Rough figures, taken from calculations and perturbed at random.

Next is the oxygen vacancy paired with a germanium-on-lanthanum substitution in hexagonal La2O3 (No. 164), where approximate r2SCAN puts the E_b (Ge(La)^{-1} + V(O)^{+2} -> (Ge(La)–V(O))^{+1}, positive = bound) at about 1.63 eV.
The approximate HSE06 data give the E_b (Sn(Si)^{0} + V(Si)^{-2} -> (Sn(Si)–V(Si))^{-2}, positive = bound) for the silicon vacancy paired with a tin-on-silicon substitution in alpha-quartz SiO2 (remark: Sn_Si–v_Si(-2) can rearrange into a lower defect; Sn_Si–v_Si(-2) may not be converged; Sn_Si–v_Si can rearrange into a lower defect; the host may rearrange around v_Si(-2)) as about 2.4 eV.
Question: For the indium vacancy paired with a silicon-on-indium substitution in bixbyite In2O3 (remark: the host may rearrange around Si_In–v_In(+3); v_In(+2) can rearrange into a lower defect; the host may rearrange around v_In(+2)), what is the E_b (Si(In)^{+1} + V(In)^{+2} -> (Si(In)–V(In))^{+3}, positive = bound) in approximate r2SCAN? Answer: about 0.61 eV.
For Si on La's site next to interstitial O in hexagonal La2O3 (P-3m1), approximate HSE06 gives the E_b (Si(La)^{+1} + O(i)^{0} -> (Si(La)–O(i))^{+1}, positive = bound) as about -0.09 eV.
The approximate PBE0 E_b (Li(Ga)^{0} + H(i)^{+1} -> (Li(Ga)–H(i))^{+1}, positive = bound) for hydrogen at an interstitial site paired with a lithium-on-gallium substitution in β-Ga2O3 (No. 12) is 0.9 eV.
When a zinc-on-aluminum substitution paired with a nitrogen-on-oxygen substitution in α-Al2O3 is treated with approximate r2SCAN, the E_b (N(O)^{+1} + Zn(Al)^{-1} -> (N(O)–Zn(Al))^{0}, positive = bound) is 0.94 eV.
For a system consisting of C on O's site next to S on O's site in β-Ga2O3 (C2/m) (remark: the host may rearrange around C_O(+2)), the approximate r2SCAN E_b (C(O)^{+2} + S(O)^{0} -> (C(O)–S(O))^{+2}, positive = bound) is 0.56 eV.
Going by approximate r2SCAN, the E_b (N(O)^{-1} + F(i)^{-1} -> (N(O)–F(i))^{-2}, positive = bound) for fluorine at an interstitial site paired with a nitrogen-on-oxygen substitution in c-In2O3 (remark: N_O–F_i can rearrange into a lower defect; F_i can rearrange into a lower defect) should be about -0.72 eV.
Density functional theory with approximate HSE06 puts the E_b (C(Al)^{-3} + Y(Al)^{0} -> (C(Al)–Y(Al))^{-3}, positive = bound) for C on Al's site next to Y on Al's site in α-Al2O3 (R-3c) (remark: C_Al–Y_Al(-3) can rearrange into a lower defect; C_Al–Y_Al(-3) is lower with its parts further apart; C_Al–Y_Al(-3) has rearranged away from the named sites; the host may rearrange around C_Al(-3)) at 1.1 eV.
With exchange and correlation described by approximate PBE0, the E_b (N(O)^{0} + N(O)^{+2} -> (N(O)–N(O))^{+2}, positive = bound) for a nitrogen-on-oxygen substitution paired with a nitrogen-on-oxygen substitution in rutile GeO2 is about 2.3 eV.
The approximate r2SCAN E_b (Al(B)^{0} + O(N)^{+1} -> (Al(B)–O(N))^{+1}, positive = bound) for an oxygen-on-nitrogen substitution paired with an aluminum-on-boron substitution in hexagonal BN is about 1.26 eV.
As for interstitial nitrogen paired with an oxygen-on-nitrogen substitution in GaN, the E_b (O(N)^{+1} + N(i)^{-1} -> (O(N)–N(i))^{0}, positive = bound) with approximate r2SCAN comes out at 1.18 eV.
In the case of an oxygen-on-nitrogen substitution paired with a carbon-on-boron substitution in hexagonal BN, the E_b (C(B)^{-1} + O(N)^{-1} -> (C(B)–O(N))^{-2}, positive = bound) from approximate HSE06 is 2.4 eV.
